Formula; Functional; Unrelaxed work of separation W_sep [J/m2]
single-layer WSi2N4 on a 1T-TaS2 electrode; ML-r2SCAN+rVV10; 0.32
monolayer SnSe2 on Td-MoTe2; ML-r2SCAN+rVV10; 0.26
single-layer MoS2 on a TiN(110) electrode; ML-r2SCAN+rVV10; 1.31
single-layer ZrSe3 on a Zn(10-10) electrode; ML-r2SCAN+rVV10; 0.66